Approximate values from a learned model for possibly hypothetical materials (not simulated directly).

| formula | space group | functional | static εr |
|---|---|---|---|
| GaPaO4 | Pc | ML-DFT (r2SCAN) | 25 |
| NiP2TeO8 | P-1 | ML-PBEsol+U | 9 |
| K2SnP2 | Ibam | ML-DFT (r2SCAN) | 11 |
| K2Zn2TeO6 | Fddd | ML-r2SCAN and HSE06 | 9 |
| NH4Ni(HSO2)Br2 | C2/c | ML-r2SCAN+U+rVV10 and HSE06 | 6.2 |
| Ca2Ti2SnO8 | C2/m | ML-r2SCAN+U, with HSE06's ε∞ | 21 |
| Cd2SeI2 | I-4m2 | ML-r2SCAN and r2SCAN+rVV10 | 8 |
| Ag5(PO4)S | P4/nmm | ML-DFT (r2SCAN) | 13 |
| Y4GaO6F6 | Fdd2 | ML-PBEsol+U | 13 |
| yttrium heptatantalate (YTa7O19) | P-6c2 | ML-r2SCANh | 36 |
| Ba4Y4InF24 | C2 | ML-r2SCAN and HSE06 | 11 |
| Ba2Li3NbS6 | C2/c | ML-DFT (r2SCAN) | 24 |
| Cu2GaAlO4 | P2/m | ML-r2SCAN+U, with HSE06's ε∞ | 9 |
| Rb6NaLi2In3As2P4 | Ibam | ML-hybrid DFT (HSE06) | 13 |
| Mg4TiZn4O10 | P-42m | ML-DFT (r2SCAN) | 10 |
| Ba14Ca16GaSb8As7O13 | P-1 | ML-r2SCAN and r2SCAN+rVV10 | 20 |
| Ca2HfMgSiO7 | P-1 | ML-DFT (r2SCAN) | 16 |
| Mg16InGa7P8N32 | Cm | ML-DFT (r2SCAN) | 9 |
| BaMo(TiO4)2 | P-1 | ML-r2SCAN+U and HSE06 | 23 |
| BeMgSn2As4 | I-4 | ML-DFT (r2SCAN) | 13 |
| Li3Sr3Ac5O12 | Pm | ML-hybrid DFT (HSE06) | 25 |
| Pa2Tl6Si8HgS9 | Cmmm | ML-r2SCAN and r2SCAN+rVV10 | 20 |
| La2SeO2 | P21/c | ML-DFT (r2SCAN) | 20 |
| Ca2OS | P42/m | ML-DFT (r2SCAN) | 12 |
| Ca2La4InBO12 | P21 | ML-PBEsol+U | 22 |
| ordered CoIn0.5Al0.5O3 | C2 | ML-r2SCAN+U and HSE06 | 10 |
| K2MnNb6Br18 | R-3 | ML-r2SCAN+U and HSE06 | 9 |
| AgFe3(TeO4)2(OH)6 | C2 | ML-r2SCAN+U and HSE06 | 13 |
| Ca5Mn2SbF17 | Cmce | ML-r2SCAN and HSE06 | 10 |
| La3Bi2As5S10O5 | R3 | ML-DFT (r2SCAN) | 21 |
| HoHfO2N | I212121 | ML-DFT (r2SCAN) | 19 |
| Li4P3Se4 | P-1 | ML-DFT (r2SCAN) | 10 |